Rough figures, taken from calculations and perturbed at random.

If approximate r²SCAN is used for O on S's site next to a vacancy of W in 2H-WS2 (P63/mmc), the resulting transition level above valence band (-1/-2) is 0.09 eV.
Approximate HSE | S on As's site next to S on As's site in zinc-blende GaAs (F-43m) (remark: the host may rearrange around S_As–S_As(0)) | binding energy (positive if they attract) (Fermi level at the conduction band's bottom) | -0.45 eV
Applied to a Hf–vacancy defect pair (Hf_{Al}–Vac_{Al}) in θ-aluminum(III) oxide (C2/m, #12), approximate HSE gives the binding energy (positive if they attract) (between neutral defects) as about 5.2 eV.
Estimated migration barrier (along [0 0 1]) for Ge migration by the interstitial mechanism in Ga2O3 (C2/m, β-phase, charge +4) (remark: In r2SCAN a form with the displaced host atom further from the guest, or the host further rearranged, lies up to 0.1 eV below the lowest compact form) (approximate HSE): about 0.70 eV.
Density functional theory with approximate r2SCAN+rVV10 with HSE06 band edges puts the hole barrier for monolayer MoS2 supported on NbC(100) (remark: this method failed a lab check: a barrier's change between two contacts, against spectra) at 1.65 eV.
For a system consisting of a vertical GaS/phosphorene heterostructure of monolayers, the approximate r2SCAN+rVV10 with HSE06 band edges electron barrier from the lower sheet into the upper is about 0.3 eV.
System: a Mg–Mg defect pair (Mg_{Hf}–Mg_{Hf}) in o-hafnium(IV) oxide (Pca2_1, #29); functional: approximate HSE; metastable transition level below conduction band (-2/-3): about 3.77 eV.
The predicted binding energy (positive if they attract) (F_O(+1) + N_O(+5) → F_O–N_O(+6)) for F on O's site next to N on O's site in HfZrO4 (Pc, an ordered alloy) (remark: the host may rearrange around F_O–N_O(+6); F_O–N_O(+6) may not be converged; the host may rearrange around N_O(+5); N_O(+5) may not be converged), using approximate HSE, is about -0.69 eV.
Evaluating the binding energy (positive if they attract) (Al_Zr(0) + Al_Zr(0) → Al_Zr–Al_Zr(0)) for Al on Zr's site next to Al on Zr's site in HfZrO4 (Pc, an ordered alloy) (remark: the host may rearrange around Al_Zr–Al_Zr(0)) with approximate PBE0 gives about 1.48 eV.
The approximate r2SCAN (VASP, cutoff ev: 450, mesh ang: 32) functional places the segregation energy per defect for a Σ11(113) grain boundary in cobalt with phosphorus replacing the host atom at the most spacious site at about -0.37 eV.
